Within ML-r²SCAN, ScAuGa [P-62m] is found to have a light transmittance τ_v of a 10 nm layer of 20.2 %. Al5Zn6 [I-4m2] was studied in ML-r²SCAN, where its light transmittance τ_v of a 10 nm layer equals 8.8 %. CoGaIrZn [F4̄3m] was studied in ML-r²SCAN, where its light transmittance τ_v of a 10 nm layer equals 25.9 %. Within ML-r²SCAN, LaPdCuAl2 [I-4m2] is found to have a light transmittance τ_v of a 10 nm layer of 38.4 %. ordered SrGa₀.₅Al₀.₅ [P2₁/m] was studied in ML-r²SCAN, where its light transmittance τ_v of a 10 nm layer equals 39.5 %. Y2Au2Al3 [C2/m] was studied in ML-r²SCAN, where its light transmittance τ_v of a 10 nm layer equals 25.7 %. Ir₁₈Nb₄Pt₁₅Ta [I4₁/amd] was studied in ML-r²SCAN, where its light transmittance τ_v of a 10 nm layer equals 11.8 %. GePSe₂Y₄ [P2/m] was studied in ML-r2SCAN+rVV10, where its light transmittance τ_v of a 10 nm layer equals 48.4 %. Within ML-r²SCAN, AlHo₁₂O₃ [Pmmm] is found to have a light transmittance τ_v of a 10 nm layer of 27.9 %. Within ML-r2SCAN+rVV10, CuHf₅SiTe₄ [P3̄] is found to have a light transmittance τ_v of a 10 nm layer of 35.4 %. Within ML-r²SCAN, Hf₃Li₄Mg₄Pd₄Sn [F4̄3m] is found to have a light transmittance τ_v of a 10 nm layer of 32.1 %. Within ML-r²SCAN, Al₆Au₆B₃Ir₅Nb₃ [Fm3̄m] is found to have a light transmittance τ_v of a 10 nm layer of 22.8 %. Sr5Pt6Al [Immm] was studied in ML-r²SCAN, where its light transmittance τ_v of a 10 nm layer equals 33.5 %. Zr3Ru4In [R-3m] was studied in ML-r²SCAN, where its light transmittance τ_v of a 10 nm layer equals 20.9 %. IrRu₄Y₅ [P4/mmm] was studied in ML-r²SCAN, where its light transmittance τ_v of a 10 nm layer equals 40.1 %. Within ML-r²SCAN, MgNbPd₆ [P4/mmm] is found to have a light transmittance τ_v of a 10 nm layer of 11.7 %. Within ML-r²SCAN, Ga₁₀Ir₁₂NbTi₄Zn₃ [P6₃/mmc] is found to have a light transmittance τ_v of a 10 nm layer of 18.6 %. Within ML-r²SCAN, B₂Ir₂N₃Y₃ [I4/mmm] is found to have a light transmittance τ_v of a 10 nm layer of 48.2 %. CrIn₆Sb₂ [P6̄2m] was studied in ML-r²SCAN, where its light transmittance τ_v of a 10 nm layer equals 13.1 %. Within ML-r²SCAN, BaLaNb9Sb4 [P21/m] is found to have a light transmittance τ_v of a 10 nm layer of 22.6 %. Within ML-r²SCAN, Sc10Ge3As2C3 [P4/mcc] is found to have a light transmittance τ_v of a 10 nm layer of 28.1 %. Within ML-r²SCAN, Ca₂LaNb [Cmcm] is found to have a light transmittance τ_v of a 10 nm layer of 29.7 %. MnP₃Sr [I4mm] was studied in ML-r²SCAN, where its light transmittance τ_v of a 10 nm layer equals 32.6 %. Within ML-r²SCAN, AlDy₂Zn [Fm3̄m] is found to have a light transmittance τ_v of a 10 nm layer of 18.8 %. Al₅CuPdSr [Imm2] was studied in ML-r²SCAN, where its light transmittance τ_v of a 10 nm layer equals 16.6 %. Within ML-r²SCAN, GeHfMn₂ [P4/mmm] is found to have a light transmittance τ_v of a 10 nm layer of 23.4 %. AgAl₃Ca₂Nb₃ [R3̄] was studied in ML-r²SCAN, where its light transmittance τ_v of a 10 nm layer equals 22.7 %. Within ML-r2SCAN+rVV10, AuSn₂Sr₄ [R3̄m] is found to have a light transmittance τ_v of a 10 nm layer of 26.8 %. Al₃Ca₃CuGa₂ [P6̄2m] was studied in ML-r²SCAN, where its light transmittance τ_v of a 10 nm layer equals 21.5 %. Within ML-r²SCAN, In₃Pt₄SnY₂ [P4̄m2] is found to have a light transmittance τ_v of a 10 nm layer of 32.6 %. Rh3Mg2Ge [P-6m2] was studied in ML-r²SCAN, where its light transmittance τ_v of a 10 nm layer equals 26.3 %. Within ML-r²SCAN, C₃PSc₄ [R3̄m] is found to have a light transmittance τ_v of a 10 nm layer of 38.1 %.